Estimates for ideal, clean interfaces

I4/mcm W5Si3(110) on P213 RuSi(110) was studied in surrogate r2SCAN+rVV10 (remark: this method failed a lab check: work of separation), where its work of separation W<sub>sep</sub> equals 4.95 J/m2.
TaSe<sub>3</sub> (10-1) on top of HfSi (001) was studied in surrogate r2SCAN+rVV10, where its work of separation W<sub>sep</sub> equals 0.96 J/m2.
Within surrogate r2SCAN+rVV10, I4/mcm W2B(001) on Fm-3m LiBr(100) (remark: this method failed a lab check: work of separation) is found to have a work of separation W<sub>sep</sub> of 0.52 J/m2.
Within surrogate r2SCAN+rVV10, ScSb (100) on top of NaNO<sub>3</sub> (10-14) (remark: this method failed a lab check: work of separation) is found to have a work of separation W<sub>sep</sub> of 0.44 J/m2.
Na (111) on top of CaAg (010) was studied in surrogate r2SCAN+rVV10, where its work of separation W<sub>sep</sub> equals 0.65 J/m2.
hexagonal MoS<sub>2</sub> (0001) on top of Ta<sub>3</sub>N<sub>5</sub> (110) was studied in surrogate r2SCAN+rVV10, where its work of separation W<sub>sep</sub> equals 0.37 J/m2.
Within surrogate r2SCAN+rVV10, Ti<sub>2</sub>C (100) on top of RuAs<sub>2</sub> (101) (remark: this method failed a lab check: work of separation) is found to have a work of separation W<sub>sep</sub> of 3.48 J/m2.
VIr<sub>3</sub> (110) on top of Na<sub>2</sub>Se (110) was studied in surrogate r2SCAN+rVV10 (remark: this method failed a lab check: work of separation), where its work of separation W<sub>sep</sub> equals 1.54 J/m2.
CsS (010) on top of Ge (111) was studied in surrogate r2SCAN+rVV10, where its work of separation W<sub>sep</sub> equals 0.62 J/m2.
MoP (10-10) on top of CaF<sub>2</sub> (111) was studied in surrogate r2SCAN+rVV10 (remark: this method failed a lab check: work of separation), where its work of separation W<sub>sep</sub> equals 0.3 J/m2.
Within surrogate r2SCAN+rVV10, NbC (100) on top of ZnSiAs<sub>2</sub> (100) (remark: this method failed a lab check: work of separation) is found to have a work of separation W<sub>sep</sub> of 0.68 J/m2.
Nb<sub>3</sub>Sn (100) on top of In (110) was studied in surrogate r2SCAN+rVV10, where its work of separation W<sub>sep</sub> equals 2.53 J/m2.
Within surrogate r2SCAN+rVV10, P4/mmm MnGa(001) on Fm-3m CoSi2(110) is found to have a work of separation W<sub>sep</sub> of 3.76 J/m2.
Li (100) on top of Ag<sub>2</sub>BaGeS<sub>4</sub> (001) was studied in surrogate r2SCAN+rVV10 (remark: this method failed a lab check: work of separation), where its work of separation W<sub>sep</sub> equals 1.87 J/m2.
Within surrogate r2SCAN+rVV10, ZrS (001) on top of Zr<sub>2</sub>N<sub>2</sub>S (0001) (remark: this method failed a lab check: work of separation) is found to have a work of separation W<sub>sep</sub> of 0.81 J/m2.
Nb<sub>6</sub>C<sub>5</sub> (021) on top of PbO (100) was studied in surrogate r2SCAN+rVV10 (remark: this method failed a lab check: work of separation), where its work of separation W<sub>sep</sub> equals 0.97 J/m2.
Within surrogate r2SCAN+rVV10, MgPd (111) on top of AlSb (111)B (remark: this method failed a lab check: work of separation) is found to have a work of separation W<sub>sep</sub> of 2.53 J/m2.
Ca<sub>2</sub>Al<sub>2</sub>O<sub>5</sub> (010) on top of LaYO<sub>3</sub> (001) was studied in surrogate r2SCAN+rVV10, where its work of separation W<sub>sep</sub> equals 1.83 J/m2.
P4/mbm Nb3Si2(100) on Pm-3m HoMg(100) was studied in surrogate r2SCAN+rVV10, where its work of separation W<sub>sep</sub> equals 3.14 J/m2.
NbAs (001) on top of Ir<sub>4</sub>Si<sub>5</sub> (100) was studied in surrogate r2SCAN+rVV10, where its work of separation W<sub>sep</sub> equals 3.73 J/m2.
Within surrogate r2SCAN+rVV10, Ti (10-10) on top of ScAlN<sub>2</sub> (010) [wurtzite (10-10)] (remark: this method failed a lab check: work of separation) is found to have a work of separation W<sub>sep</sub> of 2.91 J/m2.
Within surrogate r2SCAN+rVV10, Cu (001) on orthorhombic perovskite-type LaInO<sub>3</sub> (100) (remark: this method failed a lab check: a work of adhesion's change between two substrates) is found to have a work of separation W<sub>sep</sub> of 1.44 J/m2.
Within surrogate r2SCAN+rVV10, Cu<sub>3</sub>Au (100) on top of LuS (100) is found to have a work of separation W<sub>sep</sub> of 2.16 J/m2.
Pm-3n Nb3Pt(110) on P63/mmc WB2(0001) was studied in surrogate r2SCAN+rVV10, where its work of separation W<sub>sep</sub> equals 5.07 J/m2.
I41md TaAs(103) on Cmcm VB(111) was studied in surrogate r2SCAN+rVV10, where its work of separation W<sub>sep</sub> equals 2.79 J/m2.
Within surrogate r2SCAN+rVV10, R-3m Bi(01-12) on P42/mnm TiO2(100) (remark: this method failed a lab check: work of separation) is found to have a work of separation W<sub>sep</sub> of 0.3 J/m2.
Pm-3m TiIr3(100) on I41/a SrZnF4(001) was studied in surrogate r2SCAN+rVV10 (remark: this method failed a lab check: work of separation), where its work of separation W<sub>sep</sub> equals 1.67 J/m2.
Within surrogate r2SCAN+rVV10, Re (10-10) on top of TaN (10-11) (P-6m2) is found to have a work of separation W<sub>sep</sub> of 5.07 J/m2.
Nb<sub>4</sub>O<sub>5</sub> (100) on top of Ag (111) was studied in surrogate r2SCAN+rVV10, where its work of separation W<sub>sep</sub> equals 1.95 J/m2.
Within surrogate r2SCAN+rVV10, P213 CoSi(111) on Pm-3m YAg(111) is found to have a work of separation W<sub>sep</sub> of 3.18 J/m2.
Within surrogate r2SCAN+rVV10, Ir (111) on W5Si3-type Mo<sub>5</sub>Si<sub>3</sub> (101) (remark: this method has passed no lab check, and failed one on pairs that react) is found to have a work of separation W<sub>sep</sub> of 5 J/m2.
Within surrogate r2SCAN+rVV10, Zr<sub>2</sub>Si (101) on top of hexagonal CdS (10-10) (remark: this method failed a lab check: work of separation) is found to have a work of separation W<sub>sep</sub> of 1.77 J/m2.